Machine-learning estimates for materials that may not exist.

crystal  space group  case  functional  remark  result
ZnSe/Si0.71875Ge0.28125 on GaAs(110)  -  -  ML-HSE06 with spin–orbit coupling  this method failed a lab check  ΔE<sub>c</sub> (Si<sub>0.71875</sub>Ge<sub>0.28125</sub> relative to ZnSe) -0.2 eV
amorphous Ge26Sb18Te48S8  -  -  ML-r²SCAN+rVV10  a learned potential made the glass  ρ 5.4 g/cc
CaIBr(110)  Pnma, No. 62  -  ML-r²SCAN+rVV10  -  surface energy γ 0.3 J/m^2
Ca<sub>2</sub>Cu<sub>2</sub>SbAs(10-12)  P-6m2, No. 187  -  ML-r2SCAN meta-GGA  -  work function 3.3 eV
a-SiO<sub>2</sub>/a-HfO<sub>2</sub> (oxide layer: 75% Rb + 25% Mg)  -  -  ML-r2SCAN meta-GGA  a learned potential made the glass; this method failed a lab check; the HfO2 is largely crystalline  ΔV<sub>T</sub> -1.79 V
a-SiO<sub>2</sub>/a-HfO<sub>2</sub> (oxide layer: 50% Be + 50% Ho)  -  -  ML-r2SCAN meta-GGA  a learned potential made the glass; this method failed a lab check; the HfO2 is largely crystalline  ΔV<sub>T</sub> -0.18 V
P6<sub>3</sub>/mmc MoS<sub>2</sub>(0001)/C2/m Ga<sub>2</sub>O<sub>3</sub>(100)  -  -  ML-r²SCAN+rVV10  this method failed a lab check  interfacial work of separation 0.4 J/m^2
amorphous Zr<sub>4</sub>Te<sub>65</sub>Se<sub>31</sub>  -  -  ML-r²SCAN+rVV10  a learned potential made the glass  Young's modulus 18 GPa
La(SO4)(OH)  P21/c  -  ML-r²SCAN and HSE06  -  high-frequency relative permittivity 2.9
Ru<sub>2</sub>Si on top of 3C-SiC(001)  -  -  ML-r2SCAN meta-GGA  -  interfacial energy γ 1.6 J/m^2
TiB4  P4/mbm  -  ML-DFT (PBEsol)  -  modulus of rigidity (G) 147 GPa
Rb2Cu2ThS4  C2/m  temperature: 300  ML-r²SCAN+rVV10  -  isotope-pure κ<sub>ph</sub> at T = 300 K, averaged over directions (BTE, r2SCAN) 1.6 W/m·K
NiGa on top of AlP(110)  -  -  ML-r2SCAN meta-GGA  -  interfacial energy γ 1.1 J/m^2
K6Hg2I  Fm-3m  -  ML-r2SCAN meta-GGA  -  E<sub>f</sub> -0.4 eV per atom
Cs<sub>3</sub>PO<sub>4</sub>  Pnma, No. 62  -  ML-r²SCAN and r²SCAN+rVV10  -  high-frequency relative permittivity 2.7
NiSc<sub>2</sub>O<sub>5</sub>  I422, No. 97  -  ML-r²SCAN+U  -  conduction-band effective mass 2.1 m_e
HfZr<sub>2</sub>Sc<sub>3</sub>Ti<sub>3</sub>Ni<sub>3</sub>O<sub>18</sub>  P-1, No. 2  -  ML-r2SCAN meta-GGA  -  modulus of rigidity (G) 78 GPa
Mg2Ti3O8  P63mc  (21-30) surface, from the bulk band edges  ML-r2SCAN meta-GGA  -  ionization potential (IP) 7.3 eV
Co<sub>4</sub>Pt<sub>4</sub>Cu  I4/mmm, No. 139  -  ML-r2SCAN meta-GGA  -  E<sub>f</sub> -0.1 eV per atom
amorphous 57.5Al<sub>2</sub>O<sub>3</sub>-28.3TiO<sub>2</sub>-14.2SiO<sub>2</sub> (mol%)  -  -  ML-r²SCAN+rVV10  a learned potential made the glass  ρ 3.3 g/cc
Sm on top of SiGe(110)  -  -  ML-r2SCAN meta-GGA  -  interfacial energy γ -2.3 J/m^2
RuW<sub>18</sub>S<sub>35</sub>  P3m1, No. 156  -  ML-r²SCANh  -  predicted bandgap 1.1 eV
TlGa<sub>2</sub>PrO<sub>6</sub>  Cm, No. 8  -  ML-r2SCAN meta-GGA  without LO-TO splitting  highest Γ-point phonon frequency 673 cm^-1
BaNb2O4  P63/mmc  (0001) surface  ML-r2SCAN meta-GGA  -  surface energy γ 1.0 J/m^2
In<sub>x</sub>Ga<sub>1−x</sub>P (x = 0.3125)/GaAs<sub>1−x</sub>P<sub>x</sub> (x = 0.375) heterojunction, strained to AlAs<sub>0.25</sub>P<sub>0.75</sub> (001)  -  -  ML-HSE06 with spin–orbit coupling  this method failed a lab check  ΔE<sub>c</sub> (GaAs<sub>0.625</sub>P<sub>0.375</sub> relative to In<sub>0.3125</sub>Ga<sub>0.6875</sub>P) 0.0 eV
SrRhAsO6  P312  -  ML-HSE06 hybrid DFT  -  predicted bandgap 1.6 eV
ZnP<sub>2</sub>O<sub>4</sub> homobilayer  -  -  ML-r²SCAN+rVV10  this method failed a lab check  work of adhesion 0.32 J/m^2
MgMn<sub>4</sub>V<sub>3</sub>MoO<sub>14</sub>  P-1, No. 2  -  ML-HSE06 hybrid DFT  -  predicted bandgap 1.7 eV
MnTiSb4C6O6F26  P1  -  ML-HSE06 hybrid DFT  -  predicted bandgap 3.6 eV
MoIn<sub>31</sub>P<sub>32</sub>  P-43m, No. 215  -  ML-r2SCAN meta-GGA  -  r2SCAN-calculated ε<sub>inf</sub> 10
ZnCoCl<sub>4</sub>  C222<sub>1</sub>, No. 20  -  ML-r²SCAN+U+rVV10  without LO-TO splitting  highest Γ-point phonon frequency 338 cm^-1
PtTe<sub>3</sub> homobilayer  -  -  ML-r²SCAN+rVV10  this method failed a lab check  work of adhesion 0.50 J/m^2